A neutral vacancy on the arsenic sublattice (V<sub>As</sub>) in Si<sub>11</sub>As<sub>7</sub> in P2/m (As-rich) was studied in ML-DFT-r2SCAN, where its formation energy E<sub>f</sub> equals 2.61 eV.
Pa-3 RuTe<sub>2</sub> (110) with a F-43m GaAs (111)A overlayer was studied in ML-r2SCAN+rVV10 (remark: this method failed a lab check), where its work of separation equals 1.21 J m⁻².
SnNi<sub>12</sub>Hf<sub>3</sub> in P4/mmm was studied in ML-DFT-r2SCAN, where its E<sub>f</sub> equals -0.41 eV/atom.
an InP/In<sub>0.25</sub>Al<sub>0.25</sub>Ga<sub>0.5</sub>As heterostructure grown on InAs<sub>0.6875</sub>P<sub>0.3125</sub>(001) was studied in ML-HSE06 + spin-orbit coupling (remark: this method failed a lab check), where its conduction band offset ΔE<sub>c</sub> (positive if lower in InP) equals -0.02 eV.